Surrogate-model predictions

3C-SiC in F-43m, Ga-on-C substitution directly beside an empty Si lattice site | estimated HSE06 (remark: shallow levels aren't counted) | thermodynamic +2/+1 level above the valence band: 0.03 eV
wurtzite AlN, Ca_Al-Fe_Al pair | surrogate HSE06 (remark: shallow levels aren't counted) | transition level for 0/-1 relative to the VBM: 1.31 eV
theta-Al2O3, 1NN complex of one Sr atom in place of a host Al atom with the Mo-on-Al substitution | ML-estimated HSE06 (remark: shallow levels aren't counted) | 0/-1 level relative to the VBM: 4.27 eV
bulk 2H-MoS2, Re at a site normally held by Mo and a single Re atom replacing Mo side by side | surrogate HSE06 (remark: shallow levels aren't counted) | E(+1/0) − E_VBM: 0.77 eV
HfZrO4 in Pc, O on the Hf site paired with a Cr interstitial, an ordered alloy | surrogate HSE06 (remark: shallow levels aren't counted) | transition level above valence band (+2/+1): 2.46 eV
CuAu-type InGaAs2, vacancy on the In sublattice in the first coordination shell of Ta at a site normally held by In, an ordered alloy | ML-HSE06 (remark: shallow levels aren't counted) | thermodynamic charge transition level (+1/0) from the valence band: 0.11 eV
tungstenite (WS₂) in P6₃/mmc, vanadium interstitial defect neighboring substitutional carbon on the tungsten site | ML-estimated HSE06 (remark: shallow levels aren't counted) | acceptor ionization energy (0/1-): 1.27 eV
zinc-blende GaP, nearest-neighbour pair of one Zn atom in place of a host Ga atom and one C atom in place of a host P atom | ML-estimated HSE06 (remark: shallow levels aren't counted) | -1/-2 charge-state transition energy above the VBM: 0.34 eV
romarchite (SnO), Al on Sn's site next to La on Sn's site | ML-predicted HSE06 (remark: shallow levels aren't counted) | ε(0/-2) − E_V: 0.6 eV
monoclinic HfO2 in P21/c, In-on-Hf substitution with the Hf vacancy as its nearest neighbour | ML-predicted HSE06 (remark: shallow levels aren't counted) | E(-1/-3) − E_VBM: 2.12 eV
HfSiO4 in I41/amd, Ga_Hf-Nb_Si complex | estimated HSE06 (remark: shallow levels aren't counted) | ε(-2/-3) − E_V: 6.62 eV
monoclinic ZrO2, nearest-neighbour pair of the B-on-Zr substitution and In on the Zr sublattice | estimated HSE06 (remark: shallow levels aren't counted) | ε(+1/0) referenced to the valence band edge: 0.72 eV
B3 AlAs, complex of titanium at an aluminum site and a chlorine atom at an interstitial site | ML-estimated HSE06 (remark: shallow levels aren't counted) | transition level above valence band (0/-1): 1.46 eV
bulk hexagonal BN, Be on B's site next to Cl on N's site | ML-estimated HSE06 (remark: shallow levels aren't counted) | ε(+1/0) referenced to the valence band edge: 4.76 eV
cubic BAs, complex of silver in place of one boron atom and iron replacing a boron atom | ML-HSE06 (remark: shallow levels aren't counted) | transition level above valence band (-2/-3): 1.8 eV
wurtzite ZnO, substitutional Ga on the Zn sublattice next to interstitial Cr | ML-predicted HSE06 (remark: shallow levels aren't counted) | +2/+1 thermodynamic level (from VBM): 1.77 eV
α-quartz SiO2, Ga occupying one Si site directly beside Te substituting for O | ML-estimated HSE06 (remark: shallow levels aren't counted) | transition level above valence band (+3/+1): 1.01 eV
zinc-blende GaSb in F-43m, one O atom in place of a host Sb atom immediately neighbouring substitutional N on the Sb site | estimated HSE06 (remark: shallow levels aren't counted) | ε(+1/0) above the valence band maximum: 0.34 eV
diamond-cubic Ge in Fd-3m, complex of a single C atom replacing Ge and one Se atom in place of a host Ge atom at nearest-neighbour separation | ML-predicted HSE06 (remark: shallow levels aren't counted) | energy of the +2/+1 transition above the valence band top: 0.3 eV
β-Ga2O3 in C2/m, Mo_Ga-Li_i complex | ML-predicted HSE06 (remark: shallow levels aren't counted) | transition level above valence band (+3/+2): 1.7 eV
rutile SnO2, Mg substituting for Sn beside a F atom occupying an O site | ML-predicted HSE06 (remark: shallow levels aren't counted) | ε(+1/0) above the valence band maximum: 0.63 eV
anatase TiO2 in I41/amd, nearest-neighbour configuration of the B-on-Ti substitution and Se at a site normally held by O | ML-predicted HSE06 (remark: shallow levels aren't counted) | +5/+3 level, VBM-referenced: 1.55 eV
Si-I, nearest-neighbour configuration of one Bi atom in place of a host Si atom and a single Mg atom replacing Si | ML-estimated HSE06 (remark: shallow levels aren't counted) | transition level for 0/-1 relative to the VBM: 0.34 eV
fluorite CeO2, nearest-neighbor pair of In at a Ce site and Al at a Ce site | ML-estimated HSE06 (remark: shallow levels aren't counted) | ε(+2/+1) − E_V: 0.47 eV